Approximate values from a learned model for known or invented materials (not calculations):

| crystal | theory | remark | static k value |
|---|---|---|---|
| (B2O3)0.471(SiO2)0.338(HfO2)0.191 glass | ML-r2SCAN meta-GGA | a learned potential made the glass | 4.83 |
| amorphous Nb27Se73 | ML-r2SCAN meta-GGA | a learned potential made the glass | 14.8 |